Approximate values from a learned model for real and hypothetical materials (not calculations).

At the ML-HSE06 + SOC level, the MgS₁₋ₓTeₓ (x = 0.625)/CdS₁₋ₓTeₓ (x = 0.25) heterojunction on a (001) InP substrate (remark: this method failed a lab check) shows an electron barrier from the first layer into the second of -1.4 eV.
At the ML-HSE level, Nb vacancy in RbNb3O8 [Cmcm] (remark: further charges may be stable) shows a transition level above valence band (0/-1) of 1.7 eV.
According to ML-r²SCAN, Nb3CAs [Cmcm] has an estimated band gap of 0.0 eV.
At the ML-HSE level, a Cl atom occupying a Se lattice site in tetragonal BaSe₃ (barium triselenide) [#113] (remark: further charges may be stable) shows a transition level above valence band (+1/0) of 0.7 eV.
At the ML-r²SCAN level, a (101) slab of tetragonal PrAuSb₂ [#129] shows a work function of 4.4 eV.
According to ML-r²SCAN+rVV10, triclinic ordered Sc₃.₅Al₀.₅SiAsN [#1] has a formation energy of -1.3 eV/atom.
According to ML-r²SCAN, Y2Zr8O19 [P-4m2] has a mean electron effective mass of 0.9 m_e.
According to ML-r²SCAN, tetragonal Sr₂NaCuSe₂F₂ [#115] has a mean electron effective mass of 0.3 m_e.
At the ML-r²SCAN level, Ru₃Os on amorphous SiO₂ (remark: a learned potential made the glass; this method failed a lab check) shows an effective work function of 4.4 eV.
According to ML-r²SCAN with HSE06's shift, a-ZrO₂–La₂O₃ (89.5 mol% ZrO₂, 10.5 mol% La₂O₃) (remark: a learned potential made the glass; this method failed a lab check) has an estimated Tauc gap of 5.2 eV.
According to ML-r²SCAN, a (202̄3) slab of hexagonal Y₃Tl [#194] has a surface energy of 1.0 J/m2.
According to ML-r²SCAN+rVV10, monoclinic HgY₂S₄ [#12] has a formation energy of -1.8 eV/atom.
At the ML-r²SCAN level, orthorhombic KLi₃PbO₄ [#44] shows a shear modulus of 33 GPa.
According to ML-r²SCAN, quasi-harmonic to first order, NiSb2O4 [P42/mbc] has a mean linear thermal expansion at 300 K by r2SCAN of 9 10⁻⁶/K.
At the ML model of the study of a defect (r²SCAN, against HSE06's band edges) level, interstitial Li in cubic PdSi₆₄ [#215] (remark: further charges may be stable) shows a defect's formation energy in mid-gap, under the growth that favours it of 0.6 eV.
At the ML-r²SCAN+rVV10 level, rhombohedral Pb₃Pt₈ [#166] shows a bulk modulus of 168 GPa.
At the ML-r²SCAN+U level, a (001) slab of monoclinic Mn₂P₂O₇ (dimanganese diphosphate) [#12] shows a surface energy of 0.9 J/m2.
According to ML-r²SCAN+rVV10 with HSE06 band edges, the WSe₂(0001)/VFeSb(110) heterojunction has a valence offset (film less substrate) of -0.1 eV.
According to ML-r²SCAN, monoclinic Au₆Bi₃Se₂Pt [#12] has a plasma frequency of 4.3 eV.
At the ML-r²SCAN level, a (100) slab of triclinic C₈H₁₂BiCu₂I₅N₄ [#2] (from the bulk band edges) shows an ionization energy of 4.9 eV.
According to ML-r²SCAN+rVV10 with HSE06 band edges, monolayer ZrSe3 on graphite (remark: this method failed a lab check) has an electron barrier of 0.4 eV.
According to ML-r²SCAN+rVV10, a-Mg₃₇Te₁₆Se₄₇ (at.%) (remark: a learned potential made the glass) has a density of 4.2 g/cm³.
According to ML-r²SCAN, triclinic Pt₃GeO₈ [#1] has a static dielectric constant of 12.
At the ML-r²SCAN level, the (10-12) surface of Sc5Bi4S [R-3m] shows a work function of 3.9 eV.